Surrogate-model predictions

Calculations on P on B's site next to Si on B's site in bulk hexagonal BN with surrogate HSE06 (remark: shallow levels aren't counted) yield a +3/+2 charge-state transition energy above the VBM of 1.56 eV.
Calculations on the Be_Sn substitutional defect adjacent to an extra N atom between lattice sites in tetragonal SnO with ML-estimated HSE06 yield a binding energy (positive if they attract) (Fermi level at the conduction band's bottom) of 0.93 eV.
With estimated HSE06, we obtain for indium on the germanium site paired with manganese in place of one germanium atom in rutile GeO2 a pair binding energy (In_Ge(-1) + Mn_Ge(-1) → In_Ge–Mn_Ge(-2)) of -0.34 eV.
With surrogate HSE06, we obtain for Li occupying one Ga site paired with Fe substituting for Zn at nearest-neighbour distance in crystalline InGaZnO4, with Ga and Zn ordered in rows a defect-pair binding energy for Fe_Zn(+1) + Li_Ga(-2) → Fe_Zn–Li_Ga(-1) of 0.91 eV.
With ML-HSE06, we obtain for an extra, interstitial Co atom beside Sn in place of one Ge atom in zinc-blende SiGe (an ordered alloy) a binding energy of the neutral pair of 0.04 eV.
Calculations on a complex of tin substituting for zinc and a nitrogen atom at an interstitial site in zinc-blende ZnTe with estimated HSE06 (remark: shallow levels aren't counted) yield a charge transition level (+1/-1) below the conduction band minimum of 0.87 eV.
With ML-predicted HSE06, we obtain for a N atom at an interstitial site beside substitutional Te on the O sublattice in monoclinic HfO2 a binding energy (positive if they attract) (Te_O(0) + N_i(-1) → Te_O–N_i(-1)) of 0.54 eV.
Calculations on F on the O sublattice directly beside C occupying one O site in anatase TiO2 in I41/amd with ML-estimated HSE06 yield a binding energy in the neutral charge state of 0.69 eV.